Approximate values: calculated results with some random noise added.

Going by approximate r2SCAN+rVV10, the W$_{sep}$ for cubic Pd (100) deposited on hexagonal LaSeF (10-10) (remark: this method failed a lab check: work of separation) should be about 0.59 J/m2.
Entry for rhombohedral Bi$_3$Se$_4$ (0001) deposited on cubic SiGe (110) (remark: this method failed a lab check: work of separation): approximate r2SCAN+rVV10 W$_{sep}$ = about 1.6 J/m2.
Question: For orthorhombic SrRuO$_3$ (010) deposited on TiO$_2$ (112) (I4$_1$/amd) (remark: this method failed a lab check: work of separation), what is the W$_{sep}$ in approximate r2SCAN+rVV10? Answer: about 1.50 J/m2.
For P-62m Pd2Si(0001) on P63/mmc Pt2Si3(0001), the approximate r2SCAN+rVV10 W$_{sep}$ is 2.9 J/m2.
The entry for orthorhombic HfTe$_5$ (010) deposited on tetragonal TiAl$_3$ (001) records the approximate r2SCAN+rVV10 W$_{sep}$ as about 1.55 J/m2.
